## KHgPuSe₃ (No. 63)
ML-r²SCAN+rVV10 results
hole mass (along c): 1.82 m_e

## KNa₂GdBr₆ (No. 146)
ML-r²SCAN+rVV10 results
hole mass (along c): 7.5 m_e

## Ca₃Hf₂O₇ (No. 36)
ML-r²SCAN results
hole mass (along c): 4.6 m_e

## YScNb₂As₆O₁₉ (No. 7)
ML-r²SCAN results
hole mass (along c): 4.4 m_e

## CsBi₃Cd(CN)₆ (No. 2)
ML-r²SCAN results
hole mass (along c): 0.66 m_e

## YGaCl₄F₂ (No. 166)
ML-r²SCAN results
hole mass (along c): 5.4 m_e

## NdAl₂SbO₈ (No. 65)
ML-r²SCAN results
hole mass (along c): 2.01 m_e

## C₂₁H₁₀BrClMnNO₄ (No. 2)
ML-r²SCAN+rVV10 results
hole mass (along c): 10.3 m_e

## Cs2MnF6 (P63mc)
ML-r²SCAN+U results
hole mass (along c): 24.9 m_e

## Dy2MgS4 (P21/c)
ML-r²SCAN results
hole mass (along c): 0.74 m_e

## LuHSe (No. 187)
ML-r²SCAN results
hole mass (along c): 0.78 m_e

## ZnWO3F2 (Cmcm)
ML-r²SCAN results
hole mass (along c): 2.42 m_e

## NaH₅P₂O₆ (No. 9)
ML-r²SCAN results
hole mass (along c): 7.9 m_e

## Cs₂ZnSn₃S₈ (No. 19)
ML-r²SCAN+rVV10 results
hole mass (along c): 7.3 m_e

## BiMnInO6 (P-31c)
ML-r²SCAN+U results
hole mass (along c): 3.7 m_e

## Mn2TiSi4Se12 (P4/nbm)
ML-r²SCAN+U results
hole mass (along c): 3.2 m_e

## Gd₂SbO₄(PO₄) (No. 119)
ML-r²SCAN results
hole mass (along c): 8.2 m_e

## SrAg₂GeS₄ (No. 31)
ML-r²SCAN+rVV10 results
hole mass (along c): 1.38 m_e

## K₂CaZrTe₄ (No. 10)
ML-r²SCAN+rVV10 results
hole mass (along c): 1.49 m_e

## Fr₄Na₄Ca₅H₁₈ (No. 9)
ML-r²SCAN results
hole mass (along c): 3.4 m_e

## Y₃Mg₁₄Mn₂VO₂₀ (No. 12)
ML-r²SCAN+U results
hole mass (along c): 11.6 m_e

## Sr2Tb2S3O13 (P4/mmm)
ML-r²SCAN results
hole mass (along c): 7.0 m_e

## Ca₁₂U₃CrO₂₄ (No. 146)
ML-r²SCAN results
hole mass (along c): 12.1 m_e

## SrNd₂FeTe₅ (No. 3)
ML-r²SCAN results
hole mass (along c): 2.00 m_e